Surrogate-model predictions

{"formula": "zinc-blende GaAs", "sg": "F-43m", "case": "Si on Ga's site next to interstitial O", "xc": "ML-HSE06", "association energy for neutral defects (isolated defects minus complex) [eV]": 0.32}
{"formula": "wurtzite OZn", "sg": "P63mc", "case": "(N_O + Ca_Zn) complex", "xc": "surrogate HSE06", "association energy for (Ca_Zn–N_O)^3+ from Ca_Zn^0 + N_O^3+ (isolated defects minus complex) [eV]": 0.16}
{"formula": "diamond cubic Si", "case": "(Ni_i + Mn_Si) complex", "xc": "ML-HSE06", "association energy for neutral defects (isolated defects minus complex) [eV]": 0.36}
{"formula": "ferroelectric orthorhombic HfO2", "case": "(W_Hf + W_Hf) complex", "xc": "surrogate HSE06", "association energy for (W_Hf–W_Hf)^3+ from W_Hf^1+ + W_Hf^2+ (isolated defects minus complex) [eV]": 0.07}